Estimates for ideal, clean interfaces

ML-predicted r2SCAN+rVV10 gives Er (101̄0) (P6₃/mmc) on top of LiRhO₂ (0001) (R3̄m) (remark: this method failed a lab check: work of separation) a work per unit area to separate the interface into two free surfaces of 2.97 J m-2.
ML-predicted r2SCAN+rVV10 predicts that C (0001) (P6₃/mmc) on top of Pt₂Si (101) (I4/mmm) has a work per unit area to separate the interface into two free surfaces of 0.41 J m-2.
ML-predicted r2SCAN+rVV10 gives Hf (0001) (P6₃/mmc) on top of Bi₂SiO₅ (100) (Cmc2₁) (remark: this method failed a lab check: work of separation) a work per unit area to separate the interface into two free surfaces of 5.22 J m-2.
ML-predicted r2SCAN+rVV10 gives ScAl₃ (100) (Pm3̄m) on top of Nb (111) (Im3̄m) a work per unit area to separate the interface into two free surfaces of 3.56 J m-2.
ML-predicted r2SCAN+rVV10 gives Sr (0001) (P6₃/mmc) on top of HfMo₂ (110) (Fd3̄m) a work per unit area to separate the interface into two free surfaces of 1.97 J m-2.
ML-predicted r2SCAN+rVV10 predicts that the brookite-structured TiO₂ (001)–V (110) interface (remark: this method failed a lab check: a work of adhesion's change between two substrates) has a reversible work per unit area to separate the interface into two free surfaces of 2.86 J m-2.
ML-predicted r2SCAN+rVV10 predicts that ScNiSb (110) (F4̄3m) on top of LiAlSi (110) (F4̄3m) has a work per unit area to separate the interface into two free surfaces of 2.3 J m-2.
ML-predicted r2SCAN+rVV10 predicts that BN (0001) (P6₃/mmc) on top of Ag₂MoO₄ (111) (Fd3̄m) has a work per unit area to separate the interface into two free surfaces of 0.38 J m-2.
ML-predicted r2SCAN+rVV10 predicts that Cu (100) (Fm3̄m) on top of ZrSi (010) (Cmcm) has a work per unit area to separate the interface into two free surfaces of 2.93 J m-2.
ML-predicted r2SCAN+rVV10 predicts that Pm-3m NdZn(110) on Pna21 ZnGeN2(010) (remark: this method failed a lab check: work of separation) has a work per unit area to separate the interface into two free surfaces of 2.41 J m-2.
ML-predicted r2SCAN+rVV10 gives ZrO₂ (100) (P4₂/nmc) on top of PbSb₂O₆ (101̄1) (P3̄1m) a work per unit area to separate the interface into two free surfaces of 1.66 J m-2.
ML-predicted r2SCAN+rVV10 gives Nb₂GaC (101̄0) (P6₃/mmc) on top of Bi (011̄2) (R3̄m) a work per unit area to separate the interface into two free surfaces of 1.53 J m-2.
ML-predicted r2SCAN+rVV10 predicts that Pm-3m MgPd(111) on P63/mcm Nb5N6(0001) has a work per unit area to separate the interface into two free surfaces of 2.25 J m-2.
ML-predicted r2SCAN+rVV10 predicts that the ZrSi (111)–Mg (0001) interface (remark: this method has passed no lab check, and failed one on pairs that react) has a reversible work per unit area to separate the interface into two free surfaces of 1.82 J m-2.
ML-predicted r2SCAN+rVV10 predicts that YNi₂ (111) (Fd3̄m) on top of Ti₅Si₃ (0001) (P6₃/mcm) has a work per unit area to separate the interface into two free surfaces of 3.55 J m-2.
ML-predicted r2SCAN+rVV10 predicts that TiRe (100) (Pm3̄m) on top of Mg (101̄1) (P6₃/mmc) has a work per unit area to separate the interface into two free surfaces of 3.47 J m-2.
ML-predicted r2SCAN+rVV10 gives CaSnO₃ (010) (Pnma) on top of CuCl (110) (F4̄3m) a work per unit area to separate the interface into two free surfaces of 0.85 J m-2.
ML-predicted r2SCAN+rVV10 gives Cmcm CaAg(111) on P6/mmm AlB2(0001) a work per unit area to separate the interface into two free surfaces of 2.23 J m-2.
ML-predicted r2SCAN+rVV10 gives LuS (100) (Fm3̄m) on top of FePd (001) (P4/mmm) a work per unit area to separate the interface into two free surfaces of 2.65 J m-2.
ML-predicted r2SCAN+rVV10 predicts that Nb₂Se₉ (001) (P1̄) on top of AlInAs₂ (001) (P4̄m2) [zincblende (100)] has a work per unit area to separate the interface into two free surfaces of 0.55 J m-2.
ML-predicted r2SCAN+rVV10 gives TiO (001) (C2/m) on top of FePt (001) (P4/mmm) a work per unit area to separate the interface into two free surfaces of 3.4 J m-2.
ML-predicted r2SCAN+rVV10 predicts that HfRu (110) (Pm3̄m) on top of Pd₂Ge (101̄0) (P6̄2m) has a work per unit area to separate the interface into two free surfaces of 3.71 J m-2.
ML-predicted r2SCAN+rVV10 predicts that P63/mmc NiSb(10-11) on F-43m TaRuSb(100) (remark: this method failed a lab check: work of separation) has a work per unit area to separate the interface into two free surfaces of 2.84 J m-2.
ML-predicted r2SCAN+rVV10 predicts that Cmcm CaAg(001) on R-3m Bi2Te2Se(0001) (remark: this method failed a lab check: work of separation) has a work per unit area to separate the interface into two free surfaces of 1.28 J m-2.
ML-predicted r2SCAN+rVV10 predicts that BaMoO₃ (111) (Pm3̄m) on top of V₃Sb (100) (Pm3̄n) has a work per unit area to separate the interface into two free surfaces of 2.96 J m-2.
ML-predicted r2SCAN+rVV10 gives Mg₃P₂O₈ (011) (P2₁/c) on top of CdP₂ (100) (Pna2₁) a work per unit area to separate the interface into two free surfaces of 0.43 J m-2.
ML-predicted r2SCAN+rVV10 gives La₂Zr₂O₇ (110) (Fd3̄m) on top of Sr₃P₂O₈ (011̄2) (R3̄m) a work per unit area to separate the interface into two free surfaces of 1.04 J m-2.
ML-predicted r2SCAN+rVV10 predicts that NbPd₃ (101) (I4/mmm) on top of Al₂O₃ (011̄2) (R3̄c) (remark: this method failed a lab check: work of separation) has a work per unit area to separate the interface into two free surfaces of 2.43 J m-2.
ML-predicted r2SCAN+rVV10 predicts that W₂B (101) (I4/mcm) on top of NbPd₃ (112) (I4/mmm) has a work per unit area to separate the interface into two free surfaces of 4.37 J m-2.
ML-predicted r2SCAN+rVV10 gives LaMg₂ (111) (Fd3̄m) on top of Ta (110) (Im3̄m) a work per unit area to separate the interface into two free surfaces of 2.71 J m-2.
ML-predicted r2SCAN+rVV10 gives PrCd (100) (Pm3̄m) on top of Zr₅Si₃ (101̄0) (P6₃/mcm) a work per unit area to separate the interface into two free surfaces of 2.6 J m-2.
ML-predicted r2SCAN+rVV10 gives TaN (101̄0) (P6̄m2) on top of TiB (001) (Pnma) a work per unit area to separate the interface into two free surfaces of 2.79 J m-2.